Output of a DFT surrogate for possibly hypothetical materials:

When Y and Bi on each other's sites in Y3BiN2 (I4/mmm) (charge: 0) is calculated with ML-r2SCAN, the formation energy of a close antisite pair is 7.06 eV.
We ran ML-r2SCAN on the (Be_Ge + Ge_Be) defect complex in monoclinic BeGeAsP (Cc) (charge: 0) and found that its formation energy of a close antisite pair is 0.87 eV.
When the (Mg_B + B_Mg) defect complex in rhombohedral Mg<sub>3</sub>B<sub>20</sub> (R3m) (charge: 0) is calculated with ML-r2SCAN, the formation energy of a close antisite pair is 4.61 eV.
When the (Mo_Pt + Pt_Mo) defect complex in orthorhombic Pt<sub>2</sub>Mo (Immm) (charge: 0) is calculated with ML-r2SCAN, the formation energy of a close antisite pair is 1.41 eV.
When the (Sc_Nd + Nd_Sc) defect complex in rhombohedral Sc<sub>3</sub>NdK<sub>4</sub>Te<sub>8</sub> (R-3m) (charge: 0) is calculated with ML-r²SCAN+rVV10, the formation energy of a close antisite pair is -0.08 eV.
When the Hf–Nb antisite pair in tetragonal HfTaNb2S2 (No. 99) (charge: 0) is calculated with ML-r2SCAN, the formation energy of a close antisite pair is 0.08 eV.
When the (As_Sb + Sb_As) defect complex in orthorhombic Co<sub>4</sub>V<sub>3</sub>SbAs<sub>4</sub> (Amm2) (charge: 0) is calculated with ML-r2SCAN, the formation energy of a close antisite pair is 0.01 eV.
When one vanadium and one cadmium atom with their lattice sites swapped in monoclinic V<sub>2</sub>Cd<sub>4</sub>O<sub>9</sub> (P2<sub>1</sub>) (charge: 0) is calculated with ML-r2SCAN, the formation energy of a close antisite pair is 2.42 eV.
We ran ML-r2SCAN on Cr and Mo on each other's sites in Dy2Cr3Hg2Mo9 (P2/m) (charge: 0) and found that its formation energy of a close antisite pair is 0.13 eV.
We ran ML-r2SCAN on the (Sr_W + W_Sr) defect complex in monoclinic W<sub>2</sub>SrBaO<sub>2</sub>N<sub>4</sub> (Pc) (charge: 0) and found that its formation energy of a close antisite pair is 5.85 eV.
When the (Ba_F + F_Ba) defect complex in orthorhombic Sr<sub>2</sub>BaF<sub>8</sub> (Immm) (charge: 0) is calculated with ML-r2SCAN, the formation energy of a close antisite pair is 3.40 eV.
We ran ML-r²SCAN+rVV10 on Ga and Al on each other's sites in AlGaSb2 (I-42d) (charge: 0) and found that its formation energy of a close antisite pair is 0.02 eV.
When the (Hf_Al + Al_Hf) defect complex in hexagonal AlHf<sub>2</sub>C (P6<sub>3</sub>/mmc) (charge: 0) is calculated with ML-r2SCAN, the formation energy of a close antisite pair is 3.99 eV.
When Ta and Tm on each other's sites in TmTa2 (P63/mmc) (charge: 0) is calculated with ML-r2SCAN, the formation energy of a close antisite pair is 1.72 eV.
We ran ML-r2SCAN on the (Ir_Mn + Mn_Ir) defect complex in monoclinic AuIr<sub>5</sub>MnZr (Cm) (charge: 0) and found that its formation energy of a close antisite pair is -0.03 eV.
When the (Sc_Mg + Mg_Sc) defect complex in orthorhombic Sc<sub>2</sub>Mg<sub>5</sub> (Ibam) (charge: 0) is calculated with ML-r2SCAN, the formation energy of a close antisite pair is 0.34 eV.